{"formula": "(10-11) trigonal RaMg2Sb2 surface", "sg": "P-3m1, no. 164", "xc": "ML-r2SCAN+rVV10", "specific surface energy [J m⁻²]": 0.5}
{"formula": "CuRh in contact with a-HfO2", "xc": "ML-r²SCAN", "remark": "a learned potential made the glass", "work of adhesion Wad for rigid separation [J m⁻²]": 1.6}
{"formula": "amorphous Ge–Te–Se (31 at.% Ge, 18 at.% Te and 51 at.% Se)", "xc": "ML-r2SCAN with HSE06's shift", "remark": "a learned potential made the glass; this method failed a lab check", "predicted E_Tauc [eV]": 1.1}
{"formula": "tetragonal ZnGa2S4 (zinc thiogallate)", "sg": "I-4, no. 82", "case": "Ru substitutional on S", "xc": "ML-HSE", "remark": "further charges may be stable", "(0/1-) charge transition level above the VBM [eV]": 2.2}
{"formula": "orthorhombic CrSn2Fe", "sg": "Cmm2, no. 35", "xc": "ML-r²SCAN", "enthalpy of formation [eV per atom]": 0.2}
{"formula": "amorphous Sn54Ge26Ti20 oxide", "xc": "ML-r²SCAN", "remark": "a learned potential made the glass", "DC dielectric constant": 14}
{"formula": "Ga0.0625In0.9375P/In0.0625Al0.6875Ga0.25As heterojunction, coherently strained to (001)-oriented GaAs", "xc": "ML-HSE06 + SOC", "remark": "this method failed a lab check", "conduction band lineup (second layer measured from the first layer) [eV]": 0.5}
{"formula": "MgSe/Al0.5625Ga0.4375As0.4375Sb0.5625 heterojunction, coherently strained to (001)-oriented Al0.625Ga0.375As0.4375Sb0.5625", "xc": "ML-HSE06 + SOC", "remark": "this method failed a lab check", "valence band lineup (first layer measured from the second layer) [eV]": -2.1}
{"formula": "tetragonal Mg14CdZnO16", "sg": "P4/mmm, no. 123", "xc": "ML-r²SCAN", "B0 [GPa]": 166}
{"formula": "orthorhombic Ti3Ir7", "sg": "Pmmm, no. 47", "xc": "ML-r²SCAN", "predicted VBM–CBM gap [eV]": 0.0}
{"formula": "tetragonal RuPd2Al3", "sg": "P4/mmm, no. 123", "xc": "ML-r²SCAN", "bare plasma frequency ωpl [eV]": 5.4}
{"formula": "rhombohedral B2(CN2)3", "sg": "R-3c, no. 167", "case": "B on the N site", "xc": "ML-r2SCAN with HSE06 band edges", "remark": "further charges may be stable", "(1+/0) charge transition level above the VBM [eV]": 1.8}